Within ML-r2SCAN+U, KUSiO₅ (C2/c, no. 15) is found to have an electron effective mass of 3.9 electron masses.
non-crystalline Al₂O₃-Y₂O₃-SiO₂ (molar ratio 49.1:26.3:24.6) was studied in an ML model of a learned potential, where its density equals 3.60 g/cm³.
Within ML-r2SCAN, averaged at 300 K, over all directions, CaGe₄O₉ (C2, no. 5) is found to have a mean hole mass of 6.8 mₑ.
ScNi₉In₂ (Fmmm, no. 69) was studied in ML-r2SCAN, where its formation energy equals -0.15 eV per atom.
a Pd₂RhZn(101̄0) slab (P6₃/mmc, no. 194) was studied in ML-r2SCAN, where its work function equals 4.83 eV.
Within ML-r2SCAN, ordered Sr₀.₅Ca₀.₅Pd₅ (Pmmm, no. 47) is found to have a bulk modulus of 124 GPa.
Within ML-HSE06 + SOC, the interface of AlAs with In₀.₅Al₀.₁₈₇₅Ga₀.₃₁₂₅P, pseudomorphic on GaAs(001) (remark: this method failed a lab check) is found to have an electron barrier from the first layer into the second of 0.16 eV.
Within ML-r2SCAN with HSE06 band edges, ZrIr2 on ZnO(10-10) (remark: this method failed a lab check) is found to have an electron barrier of -0.27 eV.
Mg₆GeO₈ (Fm3̄m, no. 225) (T = 300 K) was studied in ML-r2SCAN, where its isotopically pure lattice thermal conductivity equals 15.8 W/(m K).
amorphous Ga29Ge7Se64 was studied in ML-r2SCAN+D3 (remark: a learned potential made the glass), where its estimated gap without tail states equals 1.76 eV.
Within ML-r2SCAN+rVV10, KRb7Y7BiTe16 (P1) is found to have a hole mass of 1.08 m_e.
MgMn₂Sb₂ (P3̄m1, no. 164) was studied in ML-r2SCAN+rVV10, where its bulk modulus equals 50.2 GPa.